At the ML-r²SCAN level, Zr2RuMgBi2 (I-42d, No. 122) shows an average electron effective mass of 0.7 m_0.
According to ML-HSE06 + SOC, AlAsP (93.75% P)/GaSb (substrate: In0.3125Ga0.6875P(001)) (remark: this method failed a lab check) has a conduction-band edge of GaSb above that of AlAs0.0625P0.9375 of 0.3 eV.
At the ML-HSE06 + SOC level, HgCdTe (68.75% Hg)/HgSe (substrate: CdTe(110)) (remark: this method failed a lab check) shows a valence-band edge of Hg0.6875Cd0.3125Te above that of HgSe of 0.2 eV.
According to ML-r²SCAN, the (010) surface of Zr2Ta3Zn15 (Immm) has a vacuum work function of 4.4 eV.
At the ML-r²SCAN level, Mn4Sb3AsSe8 (P2/c) shows an E_f of -0.5 eV/atom.
According to ML-r²SCAN, AgAu4Zn2Al (R-3m, No. 166) has a bare plasma frequency ωpl of 8.3 eV.
At the ML-r²SCAN level, In3GaMo2O9F6 (P3m1, No. 156) shows an elastic shear modulus of 30 GPa.
At the ML-r2SCAN+U level, Mn3Al3Mo2AuO18 (P2_1, No. 4) (temp. 300 K) shows a κL (isotopically pure) of 10 W/m-K.
At the ML-HSE06 level, the (10-11) surface plane of gallia (R-3c, No. 167) (from the bulk band edges) shows an IP of 9.3 eV.
According to ML-r²SCAN, Fe0.39B0.34Co0.2C0.07 glass (remark: a learned potential made the glass; the modulus is about 15% above a fully relaxed glass's) has a Young's modulus of elasticity of 220 GPa.
At the ML-r2SCAN+rVV10 level, Ge0.39S0.31Te0.16In0.14 glass (remark: a learned potential made the glass) shows a ρ of 4.8 g/cc.
At the ML-r²SCAN level, Zr8N5 (Fmmm) shows a bulk modulus B0 of 188 GPa.